{"formula": "Zn2Cd3In2Se8", "sg": "P21/c, #14", "xc": "ML-r²SCAN+rVV10", "hole mass [m_e]": 0.91}
{"formula": "Ca2TeF2", "sg": "P-3m1, #164", "case": "(10-12) surface plane", "xc": "ML-r2SCAN meta-GGA", "surface energy [J/m²]": 0.40}
{"formula": "I4/mmm In(110) on I4/mmm Ca4P2O(001), fit 2", "xc": "ML-r²SCAN+rVV10", "remark": "this method failed a lab check", "work of separation [J/m²]": 0.82}
{"formula": "(NH4)2SnF4·2H2O", "sg": "C2/c", "xc": "ML-r²SCAN+rVV10", "electron effective mass [electron masses]": 0.69}